{"formula": "Be₂(BO₃)F", "sg": "Cmcm", "xc": "ML-r2SCAN meta-GGA", "effective mass of electrons [m0]": 0.61}